This document contains no calculations or measurements, only machine-learned estimates of what each named method would give. Some random noise has been added.

In this work, the pair stabilization energy (energy saved by combining two neutral defects into a neutral complex) for the first-neighbour pair formed by C on the O sublattice and interstitial H in GeO2 (P3121) at the surrogate HSE06 level is about 3.9 eV.
The pairwise binding energy obtained with surrogate HSE06 for Y occupying one Si site next to the P_C substitutional defect in 3C-SiC (remark: all defects neutral) is about 1.8 eV.
With exchange and correlation described by surrogate HSE06, the neutral-pair binding energy (positive when the pair is more stable than its separate neutral parts) for one Re atom in place of a host Hf atom with the Al interstitial as its nearest neighbour in polar orthorhombic HfO2 is about 5.4 eV.
Density functional theory with surrogate HSE06 puts the binding energy (energy released when two neutral defects form a neutral pair) for the Ge_Al substitutional defect paired with one Bi atom in place of a host O atom at nearest-neighbour distance in θ-Al2O3 at 3.0 eV.
The surrogate HSE06 number for the binding energy (separated minus paired, all defects neutral) of the 1NN complex of the Te-on-O substitution with an interstitial Sc atom in α-Al2O3 is 0.6 eV.
Within surrogate HSE06, the defect-pair binding energy (all species neutral, positive for attraction) for the Ru_i defect and one Li atom in place of a host Zr atom side by side in monoclinic ZrO2 comes to 6.26 eV.
Result for an extra Co atom between lattice sites adjacent to As at a site normally held by S in ZnS (F-43m) (remark: all defects neutral), surrogate HSE06 level, binding energy: 3.3 eV.
